Machine-learning estimates, not calculations

Q: What does surrogate HSE06 give for a complex of F in place of one O atom and Mo at a Hf site in polar orthorhombic HfO2 (remark: shallow levels aren't counted)?
A: The thermodynamic charge transition level (+1/0) from the valence band is 4.29 eV.

Q: What does ML-estimated HSE06 give for C at an O site next to interstitial O in beta-Ga2O3 (space group C2/m)?
A: The reaction energy gain for C_O(0) + O_i(-2) → C_O–O_i(-2) is 1.03 eV.

Q: What does ML-estimated HSE06 give for Ge substituting for Si paired with Sb replacing a Si atom in α-quartz SiO2?
A: The complex binding energy, Ge_Si(0) + Sb_Si(-1) → Ge_Si–Sb_Si(-1) is 0.31 eV.

Task: estimate the ML-predicted HSE06 result for a complex of Hf substituting for C and Al at a site normally held by Si at nearest-neighbour separation in 4H-SiC (space group P63mc).
Answer: binding energy (positive if they attract) (between neutral defects) 2.01 eV

Task: estimate the ML-predicted HSE06 result for a complex of Sn at an Al site and a H_i interstitial in alpha-Al2O3 (space group R-3c) (remark: shallow levels aren't counted).
Answer: thermodynamic charge transition level (0/-1) from the valence band 6.48 eV

Q: What does surrogate HSE06 give for substitutional Sr on the Zr sublattice beside Lu on the Zr site in m-ZrO2?
A: The binding energy (Fermi level at the host's own trapped hole's level) is 0.31 eV.